## non-crystalline Zr25Ti5.6Ta2.3O67.1
ML-r2SCAN+rVV10 results
remark: a learned potential made the glass
Young's modulus: 135 GPa

## non-crystalline Al15Hf13.1Zr9.3O53.2N9.4
ML-r2SCAN with HSE06's shift results
remark: a learned potential made the glass; this method failed a lab check
predicted Tauc gap: 4.18 eV

## monoclinic AgZnAsO3 [Cc]
ML-DFT-r2SCAN results
electronic permittivity: 4.21

## InGaP2(001) with a NiP3 overlayer
ML-DFT-r2SCAN results
interface energy: 0.79 J/m²

## tetragonal BeAl2C2 [I-4], (101) face
ML-DFT-PBEsol results
surface energy: 2.18 J/m2

## Sb [R-3m], dilute Sn solute
ML-r2SCAN+rVV10 results
heat of solution from its element: 0.05 eV

## amorphous SiO2/HfO2 with an oxide layer of 75% Li and 25% Sn
ML-DFT-r2SCAN results
remark: a learned potential made the glass; this method failed a lab check; the HfO2 is largely crystalline
threshold shift: -0.705 V

## triclinic Zn5Sn3As10 [P1]
ML-r2SCAN+rVV10 results
shear modulus: 33.3 GPa

## tetragonal Ag2CdSnTe4 [I-4], Br-on-Te substitution
an ML model of the study of a defect (r2SCAN, against HSE06's band edges, with one trapped carrier's self-interaction removed) results
remark: further charges may be stable
defect's formation energy in mid-gap, under the growth that favours it: 0.83 eV

## Ti6Ru7Si [R-3], (01-12) surface
ML-DFT-r2SCAN results
surface energy: 2.99 J/m2

## monoclinic Ba2ZnO3 [C2/c], Al-on-Zn substitution
ML-DFT-HSE06 results
remark: further charges may be stable
transition level above valence band (0/-1): 4.20 eV

## non-crystalline Al30.4B6.3Ge2.8O60.6
ML-DFT-r2SCAN results
remark: a learned potential made the glass
static dielectric constant: 7.9